Task: estimate the ML-r2SCAN+rVV10 with HSE06 band edges result for hexagonal MgB2(10-11)/half-Heusler VFeSb(100) (remark: this method failed a lab check).
Answer: electron barrier 0.59 eV

Task: estimate the ML-HSE06+D3 result for LuScSe2S in Pnma.
Answer: predicted band gap 2.02 eV